Within ML-r²SCAN, a (100)-oriented surface of tetragonal Be4CaTe5 (I-4, No. 82) is found to have an ionisation energy of 5.5 eV.
The As_Sn defect in monoclinic Sn3Cu8ZnGe4S16 (Cc, No. 9) was studied in ML-DD-RSH-CAM (remark: further charges may be stable), where its acceptor level (0/−) above E_v equals 1.4 eV.
Within ML-r²SCAN+D4, orthorhombic Bi2OS2 (Cmcm, No. 63) is found to have a formation energy per atom of -0.7 eV/atom.
the junction between SrTi0.5Hf0.5O3 and SrSnO3, (001) orientation, at the in-plane lattice constant of BaSn0.25Ge0.75O3 was studied in an ML model of a dielectric-dependent hybrid + SOC (remark: this method failed a lab check), where its conduction band lineup (SrSnO3 measured from SrHf0.5Ti0.5O3) equals -0.7 eV.
Within ML-r²SCAN+rVV10, a-K0.4Mg0.25B0.19Si0.16O1.055 (remark: a learned potential made the glass) is found to have a formation energy relative to the pure elements of -2.6 eV/atom.
Within ML-r²SCAN, trigonal SnZnCaF6 (P312, No. 149) is found to have an effective mass of electrons of 0.7 m0.
Within ML-r²SCAN+rVV10 with HSE06 band edges, the Bi2S3(100)/rhombohedral Al2O3(0001) heterointerface is found to have a valence band lineup (Bi2S3 measured from Al2O3) of 1.1 eV.
Within ML-HSE06 + SOC, GaSb/In0.0625Ga0.9375P0.6875Sb0.3125 on Ge(110) (remark: this method failed a lab check) is found to have a valence band lineup (GaSb measured from In0.0625Ga0.9375P0.6875Sb0.3125) of 1.0 eV.
Within ML-r²SCAN, cubic YCr3O6 (Ia-3, No. 206) is found to have an ε_s of 13.
Within ML-r²SCAN+rVV10, amorphous Si63N11W26 at 3.429 g/cm³ (remark: a learned potential made the glass) is found to have a modulus of elasticity of 293 GPa.
Ca2ThGe8O20 (I422) was studied in ML-r²SCAN, where its electronic contribution to the dielectric constant equals 3.3.
Within ML-r²SCAN+rVV10 with HSE06 band edges, the MnAl(001)/Bi4Ge3O12(100) interface (remark: this method failed a lab check) is found to have a Schottky barrier height for electrons of 1.8 eV.
Within ML-r²SCAN+rVV10 with HSE06 band edges, the Al_C defect in trigonal Sc2CF2 (P-3m1, No. 164) (remark: further charges may be stable) is found to have a donor level (+/0) above E_v of 1.3 eV.
Within ML-r²SCAN+rVV10 with HSE06 band edges, P2/c ScTaO4(010) on Fd-3m ZnAl2O4(100) is found to have a valence band lineup (ScTaO4 measured from ZnAl2O4) of 0.1 eV.
Ti3Pd5 on diamond(001) was studied in ML-r²SCAN with HSE06 band edges (remark: this method failed a lab check), where its Schottky barrier height for electrons equals 3.9 eV.
Within ML-r²SCAN+rVV10, orthorhombic C14H16Br2O4 (Fddd, No. 70) is found to have an effective mass of electrons of 5 m0.